Surrogate-model predictions

formula & symmetry & case & method & result \\
\hline
Al$_{2}$O$_{3}$ (alumina) & C2/m & diffusion of the Ta$_{\mathrm{Al}}$-Vac$_{\mathrm{Al}}$ complex, θ-phase, triply negative & ML-estimated HSE06 hybrid DFT & migration barrier 2.78 eV \\
h-BN & P63/mmc & C on N's site next to Sr on B's site & ML-predicted HSE06 hybrid DFT & binding energy (positive if they attract) (C_N(0) + Sr_B(0) → C_N–Sr_B(0)) 1.75 eV \\